# Learned estimates of DFT results for known or invented materials

monoclinic Ba2WO3F4 (Cc, #9) was studied in ML-r2SCAN+rVV10, where its V/N equals 15.2 Å^3/atom.